Machine-learning estimates, not calculations

With ML-r²SCAN+rVV10, we obtain for Y<sub>3</sub>Ge<sub>5</sub>(010) (Fdd2) on top of BaAu<sub>2</sub>P<sub>4</sub>(001) (Fddd) (remark: this method failed a lab check: work of separation) a work of separation of 1.6 J/m².
Calculations on I41md NbAs(103) on Pnna GeAsSe(001) with ML-r²SCAN+rVV10 (remark: this method failed a lab check: work of separation) yield a work of separation of 0.4 J/m².